Formula & Space group & Case & Theory & Remark & Result \\
\hline
(010)-oriented triclinic TiPtO$_4$ surface & P$\bar{1}$, triclinic & from the bulk band edges & ML-r²SCAN & - & ionization energy 6.7 eV \\
orthorhombic Ba$_2$SiO$_4$ & Pnma, orthorhombic & S incorporated on the O sublattice (SO), defect formation energy minimized over growth conditions & ML-r2SCAN with HSE06 band edges & further charges may be stable & formation energy with Fermi level in mid gap 1.5 eV \\